Machine-learning estimates, not calculations

According to ML-predicted HSE06, W on the In site paired with a V_In vacancy in zinc-blende InP (remark: shallow levels aren't counted) has a thermodynamic +1/0 level above the valence band of 0.26 eV.

According to ML-HSE06, the Be_Zr-N_O complex in monoclinic ZrO2 [P21/c] has a binding energy (positive if they attract) (between neutral defects) of 3.33 eV.

At the ML-predicted HSE06 level, B substituting for Be paired with substitutional Mg on the Be site at nearest-neighbour distance in wurtzite BeO shows a binding energy when E_F lies at mid-gap of 0.19 eV.

According to ML-predicted HSE06, O occupying one Si site as a nearest neighbour of the Mg_Si substitutional defect in 4H-SiC [P63mc] has an energy released by the reaction Mg_Si(-2) + O_Si(+1) → Mg_Si–O_Si(-1) of 1.79 eV.

At the estimated r2SCAN level, Sb interstitial in charge state +5 in GeO2 [P3121] (α-quartz) shows a migration barrier of 1.67 eV.

At the ML-estimated HSE06 level, Be on La's site next to Sc on La's site in hexagonal La2O3 shows a binding energy for Be_La(+1) + Sc_La(+1) → Be_La–Sc_La(+2) of 0.54 eV.

According to ML-predicted r2SCAN, the Re_Ga–V_Ga complex in charge state +1 in GaN [P63mc] (wurtzite) has a migration energy of 2.98 eV.

According to estimated HSE06, a nearest-neighbor pair of Mo replacing a Hf atom and a Lu_Hf substitution in polar orthorhombic HfO2 (remark: shallow levels aren't counted) has a depth of the -2/-3 level below the CBM of 0.75 eV.